Surrogate-model predictions

## NaCl-type NaI(110) covered by cubic Fe₄N(110)
ML-r2SCAN+rVV10 results
remark: this method failed a lab check: work of separation
work of separation W_sep: 0.65 J m⁻²

## orthorhombic Sr₃As₄(110) covered by cubic LaCd(100)
ML-r2SCAN+rVV10 results
remark: this method failed a lab check: work of separation
work of separation W_sep: 2.19 J m⁻²

## rhombohedral Bi(011̄5) covered by cubic Fe(100)
ML-r2SCAN+rVV10 results
work of separation W_sep: 1.96 J m⁻²

## P-6m2 MoC(11-20) on Pnma Ni2Si(101)
ML-r2SCAN+rVV10 results
work of separation W_sep: 4.03 J m⁻²

## tetragonal Ca₄Sb₂O(001) covered by tetragonal CoPt(101)
ML-r2SCAN+rVV10 results
remark: this method failed a lab check: work of separation
work of separation W_sep: 1.78 J m⁻²

## rhombohedral CdCN₂(011̄2) covered by tetragonal TiAl₃(112)
ML-r2SCAN+rVV10 results
remark: this method failed a lab check: work of separation
work of separation W_sep: 1.44 J m⁻²

## L12 VRh₃(100) covered by B2 NdCd(110)
ML-r2SCAN+rVV10 results
work of separation W_sep: 3.61 J m⁻²

## AgMg(110)/PtSi(210) (MnP structure)
ML-r2SCAN+rVV10 results
remark: this method has passed no lab check, and failed one on pairs that react
work of separation W_sep: 2.14 J m⁻²

## orthorhombic perovskite LaCrO₃(001) covered by orthorhombic GdScO₃(001)
ML-r2SCAN+rVV10 results
work of separation W_sep: 3.29 J m⁻²

## R-3m Y2C(0001) on R-3m NaN3(11-20)
ML-r2SCAN+rVV10 results
remark: this method failed a lab check: work of separation
work of separation W_sep: 0.72 J m⁻²

## hexagonal SrCuAs(0001) covered by hexagonal C(0001)
ML-r2SCAN+rVV10 results
remark: this method failed a lab check: work of separation
work of separation W_sep: 0.59 J m⁻²

## cubic GaAs(110) covered by orthorhombic NiSi(001)
ML-r2SCAN+rVV10 results
remark: this method failed a lab check: work of separation
work of separation W_sep: 1.5 J m⁻²

## Fm-3m Ir2P(100) on R-3m NaYS2(0001)
ML-r2SCAN+rVV10 results
remark: this method failed a lab check: work of separation
work of separation W_sep: 0.54 J m⁻²

## α-B₆O(101̄1) covered by tetragonal Ta₃B₂(111)
ML-r2SCAN+rVV10 results
remark: this method failed a lab check: work of separation
work of separation W_sep: 4.04 J m⁻²

## Im-3m W(100) on P63/mmc CuS(0001)
ML-r2SCAN+rVV10 results
work of separation W_sep: 3.96 J m⁻²

## rhombohedral ScBO₃(101̄4) covered by cubic TiN(100)
ML-r2SCAN+rVV10 results
remark: this method failed a lab check: work of separation
work of separation W_sep: 0.92 J m⁻²